Estimates, from a fitted model

# ML-estimated band gap [electron volts]; ML-estimated melting temperature [K]
Cs$_2$Cd$_3$Se$_4$ 2.66, 1200
Ga1.8Cu0.04Se2.96 2.07, 1300
NaRb$_3$Ba$_2$S$_5$ 2.76, 1200
Ca$_3$Ti$_2$O$_5$F$_4$ 3.57, 1600
RbBaTe2 1.47, 1300
Y$_4$Fe(SbS$_5$)$_2$ 1.00, 1400
Na1.96Li0.04O2 3.01, 960
Ba2Ag3BS5 2.41, 1200
Cs$_2$Si(PSe$_3$)$_2$ 2.12, 800
K₂PdI₆ 1.11, 630
La$_{0.9}$Ti$_{1.1}$Se$_{2.28}$N$_{0.66}$ 0.32, 1700
TcCl$_2$ 2.39, 770
SrLi$_2$Sc$_6$GeSe$_{13}$ 1.48, 1400
Zn(ClO$_3$)$_2$ 6.94, 470
Bi$_{1.61}$Sb$_{0.39}$Te$_2$SO$_{10}$ 3.63, 1000
Bi13Se17Br3 0.71, 980
chromium sulfide chloride (CrSCl) 1.62, 1100
Al$_{0.99}$Si$_{0.01}$N 6.18, 2800
Fe0.95In0.05PO5H2 2.71, 900
KBiAg$_2$S$_6$ 1.56, 820
Ti$_2$Ba$_5$Te$_3$Se$_6$ 0.97, 1500
Nd$_{0.14}$Y$_{0.86}$H$_3$ 2.53, 1300
LiCaAs 1.79, 1600
Ba$_3$V$_2$Se$_9$ 1.09, 1300